Estimates for ideal, clean interfaces

CsCl-type PrCd(110)/orthorhombic Sr2Ta2O7(010) by estimated r²SCAN+rVV10 (remark: this method failed a lab check: work of separation) → work of separation 1.33 J/m^2
cubic YbHg(111)/cubic TiW(110) [bcc (110)] by estimated r²SCAN+rVV10 → work of separation 2.44 J/m^2
cubic La(111)/tetragonal WSi2(001) by estimated r²SCAN+rVV10 → work of separation 3.5 J/m^2
P213 RhSi(111) on P63/mmc Ho(0001) by estimated r²SCAN+rVV10 → work of separation 4.08 J/m^2
fcc Cu(100)/TiSi2(111) [Fddd] by estimated r²SCAN+rVV10 → work of separation 2.89 J/m^2
Cmcm SnSe(010) on F-43m HoNiSb(110) by estimated r²SCAN+rVV10 → work of separation 1.11 J/m^2
tetragonal Nb3B2(110)/cubic Pd16S7(110) by estimated r²SCAN+rVV10 → work of separation 4.31 J/m^2
Fm-3m Pt(100) on P41212 MgAs4(101) by estimated r²SCAN+rVV10 (remark: this method failed a lab check: work of separation) → work of separation 2.74 J/m^2